Properties predicted by machine learning for real and hypothetical materials (not calculations):

We ran ML-r²SCAN+rVV10 on Cd<sub>2</sub>BaAs<sub>2</sub> (P4<sub>2</sub>/nmc) (temperature: 300) and found that its isotopically pure average lattice thermal conductivity at 300 K (r2SCAN, BTE) is 2.01 W m⁻¹ K⁻¹.
We ran ML-r²SCAN+U on FeV<sub>3</sub>TeO<sub>5</sub>F<sub>8</sub> (I4mm) (at 300 K) and found that its κ<sub>L</sub> (isotopically pure) is 3.07 W m⁻¹ K⁻¹.
We ran ML-DFT (r2SCAN) on Li<sub>2</sub>K<sub>3</sub>IO<sub>6</sub> (C2/m) (temperature: 300) and found that its isotopically pure average lattice thermal conductivity at 300 K (r2SCAN, BTE) is 1.99 W m⁻¹ K⁻¹.
We ran ML-r²SCAN+rVV10 on Tl2SrBr4 (C2/m) (at 300 K) and found that its κ<sub>L</sub> (isotopically pure) is 0.44 W m⁻¹ K⁻¹.
We ran ML-DFT (r2SCAN) on ordered Hg<sub>0.5</sub>Cd<sub>0.5</sub>O (C2/m) and found that its isotopically pure average lattice thermal conductivity at 300 K (r2SCAN, BTE) is 10.7 W m⁻¹ K⁻¹.
We ran ML-r²SCAN+rVV10 on GaSr<sub>3</sub>AsSe<sub>7</sub> (Pnma) (at 300 K) and found that its κ<sub>L</sub> (isotopically pure) is 0.58 W m⁻¹ K⁻¹.
When Mo<sub>2</sub>Nb<sub>2</sub>CaSr<sub>3</sub>N<sub>10</sub> (P1) (at 300 K) is calculated with ML-DFT (r2SCAN), the κ<sub>L</sub> (isotopically pure) is 2.72 W m⁻¹ K⁻¹.
We ran ML-DFT (r2SCAN) on SnPuRa<sub>2</sub>O<sub>6</sub> (Fm-3m) (at 300 K) and found that its κ<sub>L</sub> (isotopically pure) is 6.0 W m⁻¹ K⁻¹.
We ran ML-DFT (r2SCAN) on Al<sub>3</sub>LuO<sub>6</sub> (P2<sub>1</sub>/c) (temperature: 300) and found that its isotopically pure average lattice thermal conductivity at 300 K (r2SCAN, BTE) is 5.1 W m⁻¹ K⁻¹.
We ran ML-r²SCAN+rVV10 on Bi<sub>2</sub>SrSiS<sub>6</sub> (R3) (at 300 K) and found that its κ<sub>L</sub> (isotopically pure) is 0.86 W m⁻¹ K⁻¹.
When CdZn<sub>3</sub>Mg<sub>2</sub>Te<sub>6</sub> (P1) is calculated with ML-r²SCAN+rVV10, the isotopically pure average lattice thermal conductivity at 300 K (r2SCAN, BTE) is 6.0 W m⁻¹ K⁻¹.
When LuB<sub>3</sub>O<sub>6</sub> (R3c) is calculated with ML-r²SCAN+rVV10, the isotopically pure average lattice thermal conductivity at 300 K (r2SCAN, BTE) is 3.3 W m⁻¹ K⁻¹.
When MnZn<sub>2</sub>Te<sub>3</sub> (Cc) (at 300 K) is calculated with ML-DFT (r2SCAN), the κ<sub>L</sub> (isotopically pure) is 11.0 W m⁻¹ K⁻¹.
When SnBa<sub>2</sub>GeSe<sub>4</sub> (P2<sub>1</sub>) (at 300 K) is calculated with ML-r²SCAN+rVV10, the κ<sub>L</sub> (isotopically pure) is 0.67 W m⁻¹ K⁻¹.
We ran ML-DFT (r2SCAN) on Li4Hg3Zn3Sn2Se12 (C2/c) (temperature: 300) and found that its isotopically pure average lattice thermal conductivity at 300 K (r2SCAN, BTE) is 0.84 W m⁻¹ K⁻¹.
When GaAl<sub>3</sub>Sm<sub>6</sub>Si<sub>3</sub>O<sub>21</sub> (Cc) (at 300 K) is calculated with ML-DFT (r2SCAN), the κ<sub>L</sub> (isotopically pure) is 2.48 W m⁻¹ K⁻¹.
We ran ML-DFT (r2SCAN) on Ag<sub>3</sub>Nb<sub>2</sub>Ta<sub>6</sub>LiNa<sub>4</sub>O<sub>24</sub> (C2/m) (at 300 K) and found that its κ<sub>L</sub> (isotopically pure) is 1.79 W m⁻¹ K⁻¹.
When InHg<sub>2</sub>NaTe<sub>4</sub> (I-4) (at 300 K) is calculated with ML-DFT (r2SCAN), the κ<sub>L</sub> (isotopically pure) is 0.40 W m⁻¹ K⁻¹.
We ran ML-DFT (r2SCAN) on Ag2ZnIn2S5 (C2221) (at 300 K) and found that its κ<sub>L</sub> (isotopically pure) is 1.05 W m⁻¹ K⁻¹.
We ran ML-DFT (r2SCAN) on WAlLaO<sub>6</sub> (P2<sub>1</sub>2<sub>1</sub>2<sub>1</sub>) (at 300 K) and found that its κ<sub>L</sub> (isotopically pure) is 3.10 W m⁻¹ K⁻¹.
We ran ML-r²SCAN+rVV10 on Pb<sub>2</sub>CaO<sub>3</sub> (Pnma) and found that its isotopically pure average lattice thermal conductivity at 300 K (r2SCAN, BTE) is 4.2 W m⁻¹ K⁻¹.
We ran ML-r²SCAN+rVV10 on Sn<sub>5</sub>Ge<sub>10</sub>S<sub>9</sub>O<sub>6</sub> (P3m1) (temperature: 300) and found that its isotopically pure average lattice thermal conductivity at 300 K (r2SCAN, BTE) is 1.71 W m⁻¹ K⁻¹.
When ScBi<sub>3</sub>S<sub>6</sub> (R3) is calculated with ML-DFT (r2SCAN), the isotopically pure average lattice thermal conductivity at 300 K (r2SCAN, BTE) is 1.40 W m⁻¹ K⁻¹.
When Pd<sub>2</sub>Rb<sub>2</sub>S<sub>5</sub> (C2/c) (at 300 K) is calculated with ML-r²SCAN+rVV10, the κ<sub>L</sub> (isotopically pure) is 1.44 W m⁻¹ K⁻¹.